These calculated values have been blurred a little, so none is exact.

The E(solute at interface) − E(solute in bulk In0.25Ga0.75N) for the C-on-N substitutional defect at the interface of In0.25Ga0.75N on (0001)-oriented GaN (2.85·10¹⁴ at./cm²), according to approximate hybrid DFT (HSE06), is -0.03 eV.
Result for Ti_i diffusion in MoS2 (P63/mmc, bulk 2H, charge state +2, unpaired electrons: 2) (remark: r2SCAN's barrier changed by -0.16 eV from the smaller supercell to the larger, so it may not be converged in the cell's size), approximate DFT (r2SCAN) level, energy barrier for migration within the (0 0 1) plane: about 1.4 eV.
Q: What is the approximate hybrid DFT (HSE06) metastable (+/0) defect level above the top of the valence band for a C-for-As substitution next to an As-site vacancy (C_As–V_As) in zinc-blende GaAs (F-43m)? A: about 0.0 eV.
Applied to Ti on In's site next to a vacancy of In in bixbyite In2O3 (Ia-3), approximate hybrid DFT (HSE06) gives the association energy for neutral pair from neutral constituents (positive if bound) as about 1.59 eV.
